According to ML-hybrid DFT (HSE06), Ho2SeS2 (P21, #4) (remark: 4f levels left out) has a predicted band gap of 2.53 eV.

According to ML-hybrid DFT (HSE06), FeNaGeBS6 (P21, #4) has a predicted band gap of 1.91 eV.